| Formula | Symmetry | Theory | Young's modulus [GPa] |
|---|---|---|---|
| Bi2Al4O9 | Pbam | ML-r2SCAN | 191 |
| K3SbTeSe3 | Cc | ML-r2SCAN+rVV10 | 18.1 |
| LaSc2AlC | P4/mmm | ML-r2SCAN | 148 |
| Ca4Al3O10 | I4/mmm | ML-r2SCAN | 193 |
| Cr2Ru2In | P42/mnm | ML-r2SCAN | 194 |
| Mn3C2 | P-62m | ML-r2SCAN+rVV10 | 322 |
| CaZn8Rh4 | I4/mmm | ML-r2SCAN | 140 |
| KMgAuF6 | P-31c | ML-r2SCAN+U | 35.7 |
| RaS2O7 | P31 | ML-r2SCAN | 30.1 |
| TlIn2Ga2O6(PO4) | R-3 | ML-r2SCAN+rVV10 | 142 |
| ZnHfSeO6 | P-31c | ML-r2SCAN | 147 |
| Cr4CoGe8 | Pmm2 | ML-PBEsol | 239 |
| LaY2In2GaSe9 | P21/m | ML-r2SCAN+rVV10 | 60 |
| Li3Ce2PuS6 | C2/m | ML-r2SCAN+rVV10 | 71 |
| Y2CH2 | P-3m1 | ML-r2SCAN | 175 |
| Co2CH2 | P-3m1 | ML-r2SCAN | 205 |